- K5Na3Hf4O12 [P-62m]: ML-r²SCAN incompressibility 92 GPa